# A fitted model's guesses for possibly hypothetical materials (not calculations)

With ML-r²SCAN, we obtain for monoclinic ScAg<sub>14</sub>Au (space group P2<sub>1</sub>/c) an E<sub>f</sub> of -0.05 eV/atom.
With ML-r²SCAN+rVV10, we obtain for Al and In on each other's sites in Al8In2Sb5As5 (space group Pnma) (charge: 0) a formation energy of a close antisite pair of -0.02 eV.
Calculations on tetragonal Fe<sub>3</sub>IrPt<sub>2</sub> (space group P4/mmm) with ML-r²SCAN yield an ω<sub>p</sub> of 4.45 eV.
With ML-r²SCAN+D3, we obtain for GaGeAs glass (atomic ratio Ga:Ge:As = 52:40:8) (remark: a learned potential made the glass) a form. energy of -0.31 eV/atom.
With ML-r²SCAN, we obtain for orthorhombic Ba<sub>3</sub>Ti<sub>2</sub>O<sub>7</sub>(100) surface (space group Cmc2<sub>1</sub>) a surface energy per unit area of 0.41 J/m2.
Calculations on La<sub>33.2</sub>Sc<sub>6.8</sub>O<sub>60</sub> glass with ML-r²SCAN+rVV10 (remark: a learned potential made the glass) yield an energy of formation from the elements of -3.69 eV/atom.
With ML-r²SCAN+rVV10, we obtain for Ga(010) deposited on rock salt-structured VC(001) (remark: this method failed a lab check) a work of separation of 1.54 J/m2.
With ML-r²SCAN+rVV10, we obtain for cubic KCl(100) covered by tetragonal WB(001), lattice match 3 (remark: this method failed a lab check) a work of separation of 0.43 J/m2.
With ML-r²SCAN, we obtain for monoclinic BaTiNb<sub>2</sub>ZnPb<sub>4</sub>O<sub>13</sub> (space group Pm) an E<sub>f</sub> of -2.32 eV/atom.
With ML-r²SCAN, we obtain for tetragonal ditantalum boride (space group I4/mcm) a predicted energy gap of 0.00 eV.
Calculations on Sr24AlIr7O48 (space group P1) with ML-r²SCAN yield an E<sub>f</sub> of -2.29 eV/atom.
Calculations on trigonal TiS<sub>2</sub>(0001) covered by tetragonal TiAl(101) with ML-r²SCAN+rVV10 (remark: this method failed a lab check) yield a work of separation of 1.94 J/m2.
Calculations on a-SiO<sub>2</sub>/a-HfO<sub>2</sub> (oxide layer: 75% Sc + 25% Sn) with ML-r²SCAN (remark: a learned potential made the glass; this method failed a lab check; the HfO2 is largely crystalline) yield a ΔV<sub>th</sub> of -0.148 V.
With ML-r²SCAN, we obtain for the Ca/Ga<sub>2</sub>AsSb(001) interface a γ<sub>int</sub> of -3.29 J/m2.
With ML-r²SCAN+rVV10, we obtain for Ga4Se3 (space group Pnnm) an average electron effective mass of 0.225 m_0.
With ML-r²SCAN, we obtain for tetragonal SrLa<sub>2</sub>In<sub>9</sub> (space group P4/mmm) a compression modulus of 48.1 GPa.
Calculations on tetragonal SrCo<sub>2</sub>P<sub>2</sub>(101) surface (space group I4/mmm) with ML-r²SCAN yield a surface energy per unit area of 1.24 J/m2.
With ML-r²SCAN on a learned potential's paths, we obtain for chromium diffusion via vacancies in orthorhombic MgCrO<sub>3</sub> (space group Pnma) (ion charge: 3, path: the easiest) a diffusion energy barrier of 2.19 eV.
Calculations on orthorhombic Ag<sub>6</sub>Au<sub>5</sub>Ga(010) surface (space group Immm) with ML-r²SCAN yield a vacuum work function of 4.65 eV.
With ML-r²SCAN with HSE06 band edges, we obtain for nitrogen replacing oxygen in orthorhombic CuSn<sub>2</sub>O<sub>5</sub> (space group Cmcm) (remark: further charges may be stable) a transition level ε(0/-1) measured from the VBM of 1.57 eV.
With ML-r²SCAN+U+rVV10, we obtain for tetragonal PdBr<sub>4</sub> (space group I4/m) a modulus of elasticity in shear of 9.7 GPa.
With ML-r²SCAN with HSE06 band edges, we obtain for niobium replacing silicon in tetragonal zinc silicon arsenide (space group I-42d) (at the allowed chemical potentials that minimize its formation energy) (remark: further charges may be stable) a formation energy with the Fermi level at midgap of 2.12 eV.
With ML-r²SCAN, we obtain for monoclinic Ni<sub>3</sub>Cu<sub>2</sub>Zn<sub>4</sub> (space group C2/m) an ω<sub>p</sub> of 6.11 eV.
With ML-r²SCAN+rVV10, we obtain for Si<sub>20.6</sub>Zn<sub>19</sub>O<sub>60.3</sub> glass (remark: a learned potential made the glass) a Young modulus of 71 GPa.
Calculations on BaCuLuSe3 (space group P63/m) with ML-HSE06 yield a static dielectric constant ε<sub>0</sub> of 13.3.
Calculations on monoclinic Mg<sub>2</sub>VO<sub>3</sub>(AsO<sub>4</sub>) (space group Cc) with ML-r²SCAN+U yield a compression modulus of 101 GPa.
With ML-HSE06, we obtain for Co10H24N2NiO6 (space group C2) a predicted energy gap of 2.44 eV.
Calculations on hexagonal Zr<sub>2</sub>TiO(0001) surface (space group P6<sub>3</sub>/mmc) with ML-BEEF-vdW, on RPBE's structures yield an E<sub>ads</sub>(H) from BEEF-vdW of -1.06 eV.
With ML-r²SCAN+U, we obtain for BSc(PO4)2 (space group I-4m2) an effective mass (holes) of 2.72 m_0.
Calculations on amorphous W61Zn15Si12Hf12 oxide with ML-r²SCAN+rVV10 (remark: a learned potential made the glass) yield a Young modulus of 45.1 GPa.
Calculations on monoclinic Ni<sub>2</sub>ScVO<sub>6</sub>(010) surface (space group P2<sub>1</sub>/c) (from the bulk band edges) with ML-HSE06 yield an ionization energy of 7.43 eV.
Calculations on orthorhombic GeSe(001) covered by orthorhombic CaAg(001) with ML-r²SCAN+rVV10 (remark: this method failed a lab check) yield a work of separation of 1.47 J/m2.